At the ML-r²SCAN+rVV10 level, amorphous Si42B27Mg26W5 oxide (remark: a learned potential made the glass) shows a formation energy of -2.8 eV/atom.

According to ML-r2SCAN, BeCdSi₂As₄ (I-4) (remark: without LO-TO splitting) has a highest zone-center phonon of 476 cm⁻¹.